Values estimated by a neural network.

With ML-r2SCAN, we obtain for Al2GeTaN5 (Cmc21) a hole mass of 1.22 m_e.
Calculations on Sr3YCrO6 (P1) with ML-r2SCAN+U+rVV10 yield a hole mass of 15.4 m_e.
With ML-r2SCAN+rVV10, we obtain for RbCuWS4 (P21/m) a hole mass of 1.70 m_e.
With ML-r2SCAN, we obtain for Sr2SiHgS5 (Pm) a hole mass of 1.44 m_e.
With ML-r2SCAN+rVV10, we obtain for C4H10N2 (P21/c) a hole mass of 3.8 m_e.
Calculations on Li2BiAsS4 (Cm) with ML-r2SCAN+rVV10 yield a hole mass of 0.71 m_e.
With ML-r2SCAN, we obtain for Na4Cd2Zr3O10 (C2/c) a hole mass of 2.58 m_e.
Calculations on Ag3PSe3Cd (Cm) with ML-r2SCAN yield a hole mass of 0.72 m_e.
Calculations on Pb(SCN)Cl (Pnma) with ML-r2SCAN yield a hole mass of 1.48 m_e.
Calculations on ordered Cs0.5K0.5SnBi (P3m1) with ML-r2SCAN+rVV10 yield a hole mass of 0.231 m_e.
Calculations on Cr2Sn2BrClO8 (C2) with ML-r2SCAN+U yield a hole mass of 4.7 m_e.
Calculations on SrCdSiAg2S5 (I222) with ML-HSE06 with spin-orbit coupling where it matters, averaged at 300 K, over all directions yield a mean hole mass in HSE06 of 0.47 mₑ.
Calculations on LaFe2O4 (C2/m) with ML-HSE06 yield a hole mass of 5.5 m_e.
With ML-r2SCAN+rVV10, we obtain for BiHAs2O7·3H2O (Aea2) a hole mass of 3.4 m_e.
Calculations on C15H18O2 (P-1) with ML-r2SCAN+rVV10 yield a hole mass of 10.0 m_e.
Calculations on La2Be3B6O15 (I212121) with ML-r2SCAN+rVV10 yield a hole mass of 4.7 m_e.